Surrogate-model predictions

| Formula | Method | Remark | Ideal work of separation (W_sep) [J m-2] |
|---|---|---|---|
| body-centered cubic K(111) grown on hexagonal YGa2(0001) | ML-predicted r²SCAN+rVV10 | - | 1.34 |
| Fm-3m HfN(100) on Pm-3m LiTl(110) | ML-predicted r²SCAN+rVV10 | - | 1.33 |
| orthorhombic CrB(111) grown on rhombohedral RbDyS2(10-11) | ML-predicted r²SCAN+rVV10 | this method failed a lab check: work of separation | 1.04 |
| rhombohedral Sb(0001) grown on rhombohedral Ba3As2O8(0001) | ML-predicted r²SCAN+rVV10 | this method failed a lab check: work of separation | 0.23 |